Output of a DFT surrogate for real and hypothetical materials (not first-principles results):

We ran ML-r2SCAN+rVV10 on a GeAsSe (001) [Pnna]/RhSi (110) [P213] stack (remark: this method failed a lab check) and found that its work of separation is 0.70 J/m².
When a ScNi2 (110) [Fd-3m]/La (100) [Fm-3m] stack is calculated with ML-r2SCAN+rVV10 (remark: this method failed a lab check), the work of separation is 2.96 J/m².
When a Ge (110) [Fd-3m]/TiN (100) [Fm-3m] stack is calculated with ML-r2SCAN+rVV10 (remark: this method failed a lab check), the work of separation is 1.15 J/m².
We ran ML-r2SCAN+rVV10 on Fd-3m LaMg2(111) on P4/mmm Ba2Nb5O9(001), fit 2 (remark: this method failed a lab check) and found that its work of separation is 1.80 J/m².
When P21/c Bi2O3(010) on P63/mmc WS2(0001) is calculated with ML-r2SCAN+rVV10 (remark: this method failed a lab check), the work of separation is 0.26 J/m².
We ran ML-r2SCAN+rVV10 on a Ti2O (0001) [P-3m1]/KPrO2 (10-14) [R-3m] stack (remark: this method failed a lab check) and found that its work of separation is 1.52 J/m².
We ran ML-r2SCAN+rVV10 on a Ni (111) [Fm-3m]/NaErS2 (10-14) [R-3m] stack (remark: this method failed a lab check) and found that its work of separation is 1.35 J/m².
We ran ML-r2SCAN+rVV10 on a NiMnSb (111) [F-43m]/Mg (0001) [P63/mmc] stack (remark: this method failed a lab check) and found that its work of separation is 2.06 J/m².
When a GeTe (111) [Fm-3m]/CoSi2 (111) [Fm-3m] stack is calculated with ML-r2SCAN+rVV10 (remark: this method failed a lab check), the work of separation is 1.21 J/m².
We ran ML-r2SCAN+rVV10 on Pm-3m ZrRh3(111) on Fddd RuAl2(001) (remark: this method failed a lab check) and found that its work of separation is 4.52 J/m².
We ran ML-r2SCAN+rVV10 on Fm-3m Co(110) on R-3 CaSnO3(10-14) (remark: this method failed a lab check) and found that its work of separation is 1.85 J/m².
When a BaSe (100) [Fm-3m]/Cs2HgO2 (001) [I4/mmm] stack is calculated with ML-r2SCAN+rVV10 (remark: this method failed a lab check), the work of separation is 0.33 J/m².